Estimates for ideal, clean interfaces

## film of calcium fluoride (110) on strontium indate (001)
ML-estimated r2SCAN+rVV10 results
work of separation: 1.13 J/m²